Ir<sub>3</sub>InB<sub>2</sub> (Pmma, no. 51) / ML-r²SCAN / Drude plasma energy ħΩ_p: 4.23 eV
CaSiGeO<sub>5</sub> (P-1, no. 2) / ML-r²SCAN / bulk modulus K: 137 GPa
Rb<sub>2</sub>AgAuF<sub>6</sub> (Fm-3m, no. 225), at 300 kelvin / ML-r²SCAN+U / isotopically pure lattice thermal conductivity: 0.76 W/(m·K)
PdSn on top of InP(110) / ML-r²SCAN / specific interface energy γ<sub>i</sub>: 0.77 J/m2